Machine-learned estimates follow: all values approximate what the named method would give, and none is a calculation or measurement. Some random noise has been added.

Estimated dopant segregation energy for iron at an interstitial site sitting between the Ti₀.₈B₀.₂O₁.₆₃N₀.₁₈ film and the SiGe (001) surface (remark: an idealized interface; a learned potential made the glass) (ML-estimated r²SCAN): about -0.5 eV.
In the case of a single hydrogen interstitial at the Si (110) face beneath a layer of Ti₂AlN (remark: an idealized interface), the dopant segregation energy (positive if the dopant prefers the semiconductor interior to every interface site) from ML-estimated r²SCAN is about -2.2 eV.
The value we adopt for the ML-estimated r²SCAN relaxed film-substrate work of separation of TiN (001) on TaN (110) (rock salt type) with carbon at an areal density of 13.8 nm^-2 between them (remark: not checked against measurements) is 1.4 J m⁻².
Using ML-estimated HSE06, we find that the binding energy (positive if they attract) (between neutral defects) for a complex of substitutional Hf and the Na interstitial in diamond cubic elemental silicon is about 1.0 eV.
In the case of Ba on Zn's site next to Li on Zn's site in zinc-blende ZnSe (F-43m), the pairing energy (> 0 is attractive) for neutral pair from neutral constituents from ML-estimated HSE06 is 0.89 eV.
The value we adopt for the ML-estimated HSE06 Eb (neutral defects, isolated defects minus complex) of Cl on Sb's site next to interstitial Ti in zinc-blende GaSb (F-43m) is about 1.4 eV.
With exchange and correlation described by ML-estimated HSE06, the binding energy (neutral defects, energy released on pairing) for the Y_{Si}-Te_{Si} associate in elemental silicon-I is about 2.68 eV.
The dopant segregation energy obtained with ML-estimated r²SCAN for the Ni₃Ge/Ge (111) heterointerface hosting aluminum on the Ge sublattice (remark: an idealized interface) is -0.6 eV.
ML-estimated r2SCAN+rVV10 | Na (110) on N-terminated TaN (0001) (tungsten carbide type) with sulfur at a coverage of 1.14 ML where the two meet (remark: this method has passed no lab check, and failed one on pairs that react) | relaxed separation work | about 0.5 J m⁻²
In ML-estimated HSE06, the neutral-interstitial binding energy associated with sulfur at an interstitial site bound to a cluster of one P substituted next to a vacancy in diamond cubic Si (Fd-3m) is 4.78 eV.
For a complex of an interstitial Zr atom and a substitutional Bi dopant in diamond cubic silicon (Fd-3m), the ML-estimated HSE06 pair binding energy (positive means attraction) for neutral pair from neutral constituents is 0.16 eV.
